{"formula": "Sr2Ag2TeSeCl2", "sg": "P4mm", "xc": "ML-r²SCAN", "square of the maximum thickness-mode electromechanical coupling factor [%]": 0.13}